Surrogate-model predictions

Pm-3m ScPt3(111) on P63/mmc LiO(10-12) | ML-estimated r2SCAN+rVV10 (remark: this method failed a lab check: work of separation) | ideal work of separation (W_sep): 2.29 J m-2
P-6m2 WC(10-10) on Cmce Ba2PdF6(100) | ML-estimated r2SCAN+rVV10 (remark: this method failed a lab check: work of separation) | ideal work of separation (W_sep): 1 J m-2
Sc₃InN(100) (Pm3̄m) with a RuO₂(110) (P4₂/mnm) overlayer | ML-estimated r2SCAN+rVV10 | ideal work of separation (W_sep): 4.71 J m-2
Pnnm PtGe2(010) on R-3m MoB2(01-12) | ML-estimated r2SCAN+rVV10 | ideal work of separation (W_sep): 2.51 J m-2
LaOF(001) (P4/nmm) with an Al(100) (Fm3̄m) overlayer | ML-estimated r2SCAN+rVV10 (remark: this method failed a lab check: work of separation) | ideal work of separation (W_sep): 0.94 J m-2
PtSb(101̄0) (P6₃/mmc) with a SrNbO₃(010) (Pnma) overlayer | ML-estimated r2SCAN+rVV10 | ideal work of separation (W_sep): 1.45 J m-2
Pt₃Ge(211) (I4/mcm) with a Nb₂C(100) (Pnma) overlayer | ML-estimated r2SCAN+rVV10 | ideal work of separation (W_sep): 4.24 J m-2
CaHBr(001) (P4/nmm) with a NbAs₂(201̄) (C2/m) overlayer | ML-estimated r2SCAN+rVV10 (remark: this method failed a lab check: work of separation) | ideal work of separation (W_sep): 0.25 J m-2
TlF₃(101) (Pnma) with a Pt₃Ge₂(101) (Pnma) overlayer | ML-estimated r2SCAN+rVV10 (remark: this method failed a lab check: work of separation) | ideal work of separation (W_sep): 1.77 J m-2
Cu₃VS₄(110) (P4̄3m) with an YNiBi(110) (F4̄3m) overlayer | ML-estimated r2SCAN+rVV10 | ideal work of separation (W_sep): 1.49 J m-2
SiSe₂(110) (Ibam) with a CaNb₂O₄(100) (Pbcm) overlayer | ML-estimated r2SCAN+rVV10 | ideal work of separation (W_sep): 0.75 J m-2
CuAlS₂(110) (I4̄2d) with a GaN(112̄0) (P6₃mc) overlayer | ML-estimated r2SCAN+rVV10 | ideal work of separation (W_sep): 0.68 J m-2
LaRh₂(110) (Fd3̄m) with a FeRh(110) (Pm3̄m) overlayer | ML-estimated r2SCAN+rVV10 | ideal work of separation (W_sep): 3.62 J m-2
I4/mcm Cr5B3(001) on Im-3m Mo(111) | ML-estimated r2SCAN+rVV10 | ideal work of separation (W_sep): 5.39 J m-2
TiRe(110) (Pm3̄m) with a Sn(101) (I4₁/amd) overlayer | ML-estimated r2SCAN+rVV10 | ideal work of separation (W_sep): 3.17 J m-2
AgYTe₂(001) (P4̄2₁m) with a ZnAl₂S₄(100) (Fd3̄m) overlayer | ML-estimated r2SCAN+rVV10 | ideal work of separation (W_sep): 1.02 J m-2